Estimates for ideal, clean interfaces

[ML-r2SCAN+rVV10] Ti2N(110) on a KI(110) substrate (remark: this method failed a lab check: work of separation): work of separation = 0.84 J/m²
[ML-r2SCAN+rVV10] Pt(111)/Ta-terminated TaN(0001) (ε-TaN structure) stack (remark: this method has passed no lab check, and failed one on pairs that react): work of separation = 6.45 J/m²
[ML-r2SCAN+rVV10] Na(110) on a BeTe(110) substrate (remark: this method failed a lab check: work of separation): work of separation = 0.51 J/m²
[ML-r2SCAN+rVV10] Y(0001)/NiSi2(110) (fluorite type) stack (remark: this method has passed no lab check, and failed one on pairs that react): work of separation = 3.23 J/m²
[ML-r2SCAN+rVV10] NiSb(10-10) on a Tb2O2Te(102) substrate (remark: this method failed a lab check: work of separation): work of separation = 0.76 J/m²
[ML-r2SCAN+rVV10] YB6(110) on a Ba2In2O5(100) substrate (remark: this method failed a lab check: work of separation): work of separation = 2.3 J/m²
[ML-r2SCAN+rVV10] Zr5Al3C(10-10) on a Bi2TeO5(100) substrate (remark: this method failed a lab check: work of separation): work of separation = 1.73 J/m²
[ML-r2SCAN+rVV10] MnSb(10-10) on a BaZnOS(010) substrate (remark: this method failed a lab check: work of separation): work of separation = 0.47 J/m²
[ML-r2SCAN+rVV10] MgAu(110) on a ZnGeAs2(110) substrate (remark: this method failed a lab check: work of separation): work of separation = 1.32 J/m²
[ML-r2SCAN+rVV10] Sc(0001) on ZrO2(110) (polar orthorhombic hafnia structure) (remark: this method failed a lab check: a work of adhesion's change between two substrates): work of separation = 2.38 J/m²
[ML-r2SCAN+rVV10] HfSiS(001) on an Al(111) substrate: work of separation = 0.62 J/m²
[ML-r2SCAN+rVV10] Ni3Sn4(100) on a PdTe2(0001) substrate: work of separation = 1.72 J/m²
[ML-r2SCAN+rVV10] Ba(110)/B-terminated YB2(0001) (aluminium diboride type) stack (remark: this method has passed no lab check, and failed one on pairs that react): work of separation = 3.22 J/m²
[ML-r2SCAN+rVV10] TiN(100) on a CaGe2O5(100) substrate (remark: this method failed a lab check: work of separation): work of separation = 0.9 J/m²
[ML-r2SCAN+rVV10] SrMg2N2(0001) on a PdF4(100) substrate: work of separation = 4.56 J/m²
[ML-r2SCAN+rVV10] PtCoO2(01-12) on an AlN(0001)B substrate (remark: this method failed a lab check: work of separation): work of separation = 2.23 J/m²